Machine-learning estimates for known or invented materials.

crystal  space group  method  predicted band-gap energy [eV]
BaSi2O4(OH)2·2H2O  P21/c, no. 14  ML-HSE06  7.0
Li2BeGeO4  Pc, no. 7  ML-HSE06  6.6
La3Nb6Ge3Te14  Pnma  ML-HSE06  0.1
Mn3GeBr2  Immm, no. 71  ML-HSE06  0.9